{"compound": "monoclinic Se4FeOP2", "space_group": "Pm", "method": "ML-r2SCAN", "elastic constant (C11) [GPa]": 65}
{"compound": "monoclinic AuInSe2", "space_group": "C2/m", "method": "ML-r²SCAN+rVV10", "elastic constant (C11) [GPa]": 51}
{"compound": "triclinic Nb5Sb9Se20", "space_group": "P1", "method": "ML-r2SCAN", "elastic constant (C11) [GPa]": 63}
{"compound": "Ba9Sr3Mg3Cu2", "space_group": "C2/m", "method": "ML-r2SCAN", "elastic constant (C11) [GPa]": 21}